formula; space group; system; theory; remark; result
Sc6MnNi5; Cmmm; -; ML-r2SCAN; -; bulk modulus K 103 GPa
hexagonal MoS2(0001) deposited on RbLaO2(10-14); -; -; ML-r2SCAN+rVV10 with HSE06 band edges; -; valence band offset (film relative to the substrate) -0.18 eV
BiSnF5; Pmn21; -; ML-r2SCAN; -; electronic contribution to the dielectric constant 3.21
Pd(111) on YVO4(110) (zircon structure); -; -; ML-r2SCAN+rVV10 with HSE06 band edges; -; electron Schottky barrier 0.76 eV
La8Ag2Mg; C2/m; -; ML-r2SCAN; -; plasma frequency 2.28 eV
MnAs2O6; P-31m; O migration by the vacancy mechanism, charge: -2, path: the easiest; ML-HSE06 on a learned potential's paths; -; migration barrier E_m 1.10 eV
(0 1 2)-oriented Ba3GaCu16Sb9 surface; Immm; -; ML-r2SCAN; -; E_ad of H using r²SCAN -0.37 eV
Cd0.0625Mg0.9375Se0.9375Te0.0625/Cd0.0625Mg0.9375S0.5Te0.5 heterojunction, coherently strained to (110)-oriented InAs0.0625P0.9375; -; -; ML-HSE06 with spin–orbit coupling; this method failed a lab check; valence band offset (first layer relative to the second layer) -0.62 eV